Formula	Symmetry	Functional	Result
Cd₄OSe₃	P4̄3m, cubic	ML-r²SCAN+rVV10	mean linear thermal expansion at 300 K 3.5 ppm/K
Mg₅Ba₃O₈	P4/mmm, tetragonal	ML-r²SCAN, quasi-harmonic to first order	mean linear thermal expansion at 300 K by r2SCAN 13.2 10⁻⁶/K
NaBa2InS4	Cm	ML-r2SCAN	mean linear thermal expansion at 300 K 17.3 ppm/K
Fe2Zn3Si	Fd-3m	ML-r2SCAN	mean linear thermal expansion at 300 K 15.1 ppm/K
AcAgO₂	R3̄m, rhombohedral	ML-r²SCAN, quasi-harmonic to first order	mean linear thermal expansion at 300 K by r2SCAN 2.7 10⁻⁶/K
Hf₆Nb₅Al₁₂Ge₄C₁₅	P4/mmm, tetragonal	ML-r²SCAN, quasi-harmonic to first order	mean linear thermal expansion at 300 K by r2SCAN 6.9 10⁻⁶/K
Y6Zr12Ge2C4N15	C2/m	ML-r²SCAN, quasi-harmonic to first order	mean linear thermal expansion at 300 K by r2SCAN 7.2 10⁻⁶/K
CdC2O2N2	R3c	ML-r2SCAN	mean linear thermal expansion at 300 K 11.1 ppm/K
PbO	P4/nmm, tetragonal	ML-r²SCAN+rVV10	mean linear thermal expansion at 300 K 15.3 ppm/K
NbAlInBi₃O₁₀	P2₁/c, monoclinic	ML-r²SCAN, quasi-harmonic to first order	mean linear thermal expansion at 300 K by r2SCAN 8.3 10⁻⁶/K
Co4AlB4	P21	ML-r²SCAN, quasi-harmonic to first order	mean linear thermal expansion at 300 K by r2SCAN 8.1 10⁻⁶/K
As₂Ir₂SO	Pnnm, orthorhombic	ML-r²SCAN+rVV10	mean linear thermal expansion at 300 K 5.6 ppm/K
La₇As₇Pb₂S₂₈O₃	R32, rhombohedral	ML-r²SCAN, quasi-harmonic to first order	mean linear thermal expansion at 300 K by r2SCAN 12.8 10⁻⁶/K
Y₂As	P4/mcc, tetragonal	ML-r²SCAN, quasi-harmonic to first order	mean linear thermal expansion at 300 K by r2SCAN 11.0 10⁻⁶/K
YCrTeO₆	P3̄1c, trigonal	ML-r²SCAN, quasi-harmonic to first order	mean linear thermal expansion at 300 K by r2SCAN 4.3 10⁻⁶/K
MnVO3	P21/c	ML-r²SCAN+U	mean linear thermal expansion at 300 K 9.0 ppm/K